Estimated by a model fitted to DFT

According to ML-estimated r2SCAN+rVV10, Fm-3m Pd(111) on Fm-3m LiF(100) (remark: this method failed a lab check: work of separation) has a W_sep of 0.4 J m⁻².
According to ML-estimated r2SCAN+rVV10, P63mc GaN(10-10) with a R3m NiS(11-20) overlayer (remark: this method failed a lab check: work of separation) has a W_sep of 1 J m⁻².